Approximate values from a learned model for known or invented materials.

| Crystal | Symmetry | Functional | Remark | Result |
|---|---|---|---|---|
| TbPt4Ag | Cmmm | ML-r2SCAN | - | plasma frequency 4.65 eV |
| single-layer SnSe/AuIn2 (111) interface | - | ML-r2SCAN+rVV10 | - | W_ad (unrelaxed) 0.64 J m-2 |
| orthorhombic KNa2PaF8 | #42 | ML-r2SCAN+U | - | effective mass of a hole (m*_h) 11.0 m0 |
| monoclinic ordered Mg0.5Zn0.5O | #8 | ML-HSE06, on the structure from r2SCAN | - | optical dielectric constant ε_∞ calculated with HSE06 3.21 |
| In0.125Al0.875As0.0625P0.9375–AlAs1−xPx (x = 0.4375) heterointerface, (001) orientation, at the in-plane lattice constant of GaAs | - | ML-HSE06+SOC | this method failed a lab check | conduction band offset of AlAs0.5625P0.4375 with respect to In0.125Al0.875As0.0625P0.9375 0.09 eV |
| hexagonal Hf2YN | #194 | ML-r2SCAN+rVV10 | - | estimated band gap 0.00 eV |
| monoclinic FeSi2(100) | #12 | ML-BEEF-vdW, on RPBE's structures | - | O adsorption energy (BEEF-vdW) -0.75 eV |
| Ti2AlC (0001) [P63/mmc] on BiNbO4 (010) [Pnna] | - | ML-r2SCAN+rVV10 with HSE06 band edges | this method failed a lab check | E_c − E_F at the interface 0.81 eV |
| Bi4Se3 (0001) [R-3m] on NaHoS2 (10-14) [R-3m] | - | ML-r2SCAN+rVV10 with HSE06 band edges | this method failed a lab check; 4f levels left out | E_c − E_F at the interface 1.76 eV |
| Nb3Te4 in contact with AlAs (001) | - | ML-r2SCAN | - | γ_int 0.87 J m-2 |
| orthorhombic Sm2Cu2Tl | #65 | ML-r2SCAN | - | plasma frequency 4.17 eV |
| Sn34Ge4P35Se27 glass | - | ML-r2SCAN | a learned potential made the glass | low-frequency dielectric constant 28.7 |